Machine-learning estimates, not calculations

Compound  Method  W_sep [J m-2]
Fd-3m Co3O4(100) on P4/nmm LiOH(001)  estimated r2SCAN+rVV10  0.99
ScGe(001)/Mo3Si(100) interface  estimated r2SCAN+rVV10  3.61